Estimates, from a fitted model

ML-estimated stiffness coefficient C12 [GPa]:
TeF6: 4.23
Nb₃.₅₉Ge₀.₄₁: 130
VSi₀.₈Ga₁.₂: 83
Fe₂.₉₂₅Sr₀.₀₀₄₁Ca₀.₀₇₇Cu₀.₀₆₉Al₁.₉Si₃O₁₂: 112
Ni₃CsNa₂F₉: 44.8
SnTi₃: 82
Mo₃Ge₄.₅₄S₂.₄₆: 77
Li₂.₁₇₂₈Y₀.₀₆₇₂In₁.₃₈Ag₀.₃₈: 25.5
Gd₁.₉₈Eu₀.₀₂O₃: 105
Y₂Ni₃Ge₃O₁₂: 107
NbP₂ (niobium diphosphide): 70
Mg₆HfSi₄: 33.4
Al0.4Si0.4Co6.32W0.88 (Pm-3m): 176
RuFe₃ (I4/mmm): 134
RbCuF₃ (rubidium copper trifluoride): 32.5
Fe0.66Mn0.34: 99